crystal	space group	method	long-wavelength refractive-index anisotropy
BiTa₃Cl₁₂F₁₆	Pnma	ML-r2SCAN+rVV10 shifted to the HSE06 gap	0.201
UAu₂Tl₂Se₄	C2/m	ML-r2SCAN+rVV10 shifted to the HSE06 gap	0.177
PuKO₄	I4₁/a	ML-r2SCAN shifted to the HSE06 gap	0.105
K₇SbS₆O₂₄	R3̄	ML-r2SCAN shifted to the HSE06 gap	0.0057
Ag2Cr2VS6	C2/m	ML-r2SCAN shifted to the HSE06 gap	0.34
Sr3Se4I2	C2/c	ML-r2SCAN+rVV10 shifted to the HSE06 gap	0.263
Al₂CaO₄	C2	ML-r2SCAN shifted to the HSE06 gap	0.0140
NpYK₂Te₄	P2/m	ML-r2SCAN+rVV10 shifted to the HSE06 gap	0.256
EuAgP₄O₁₂	P2₁/c	ML-r2SCAN shifted to the HSE06 gap	0.050
ScFr₂F₅	P4/mmm	ML-r2SCAN shifted to the HSE06 gap	0.0132
ordered CuIn₀.₅Al₀.₅Te₂	P2₁	ML-r2SCAN+rVV10 shifted to the HSE06 gap	0.029
GeS₂	Pnnm	ML-r2SCAN+rVV10 shifted to the HSE06 gap	0.154
ordered Ba₀.₅Sr₁.₅CaO₅	R3̄	ML-r2SCAN shifted to the HSE06 gap	0.061
Mo₃Te₄Se₂	P6̄m2	ML-r2SCAN+rVV10 shifted to the HSE06 gap	0.83
ordered Ba₀.₅Sr₀.₅MgSi₂O₆	Cc	ML-r2SCAN shifted to the HSE06 gap	0.0126
CaAg2ZrF8	Pmmm	ML-r2SCAN shifted to the HSE06 gap	0.0154